{"formula": "amorphous Si58C42 at 2.430 g/cm³", "xc": "ML-r2SCAN+rVV10", "remark": "a learned potential made the glass", "formation energy [eV/atom]": 0.3}